| Formula | Symmetry | Functional | Result |
|---|---|---|---|
| KFePS$_4$ | Pnma | ML-r2SCAN+rVV10 | theoretical minimum κ$_L$ 0.536 W m-1 K-1 |
| Zr5Sn3C | P63/mcm | ML-DFT-r2SCAN | rms band velocity at the Fermi level 2.97 ×10⁵ m/s |
| LiNdGe | P$\bar{6}$2m | ML-DFT-r2SCAN | phonon free energy F$_{ph}$(100 K) 30.0 meV atom⁻¹ |
| TiTaGaTe | P$\bar{6}$m2 | ML-DFT-r2SCAN | calculated density 9.1 g/cc |